Machine-learning estimates, not calculations

ML-predicted r²SCAN+rVV10 run on monoclinic MoO₂(010)/trigonal HfS₂(0001) (remark: this method failed a lab check: work of separation) finished: work of separation = 0.21 J m⁻²
ML-predicted r²SCAN+rVV10 run on hexagonal LaGa₂(101̄1)/hexagonal SrCuAs(0001) (remark: this method failed a lab check: work of separation) finished: work of separation = 0.79 J m⁻²
ML-predicted r²SCAN+rVV10 run on bcc Cs(110)/orthorhombic Co₂Si(001) finished: work of separation = 1.08 J m⁻²
ML-predicted r²SCAN+rVV10 run on Sn(100) on PdSi(111) (MnP structure) (remark: this method has passed no lab check, and failed one on pairs that react) finished: work of separation = 1.54 J m⁻²
ML-predicted r²SCAN+rVV10 run on cubic Rb₂PbCl₆(110)/cubic SrF₂(110) finished: work of separation = 0.19 J m⁻²
ML-predicted r²SCAN+rVV10 run on P6322 Ni3N(0001) on Pnma MoO3(100) (remark: this method failed a lab check: work of separation) finished: work of separation = 1.43 J m⁻²
ML-predicted r²SCAN+rVV10 run on cubic Mo₃Si(110)/orthorhombic FeP₂(010) (remark: this method failed a lab check: work of separation) finished: work of separation = 3.94 J m⁻²
ML-predicted r²SCAN+rVV10 run on Ir(111) on WSi-ended W₅Si₃(110) (remark: this method has passed no lab check, and failed one on pairs that react) finished: work of separation = 5.12 J m⁻²